Estimates, from a fitted model

It is well established that the ML-estimated highest Raman-active frequency of Ce3Ga12Sb2Pd2 is 260 cm⁻¹.
It is well established that the ML-estimated enthalpy of formation ΔH_f of GdSH is -1.67 eV/atom.
It is well established that the ML-estimated resistivity of Ni₂Sn₅ [P4/mbm, #127] is 28 μΩ cm.
It is well established that the ML-estimated fundamental band gap of KGa₅O₈ is 4.1 electron volts.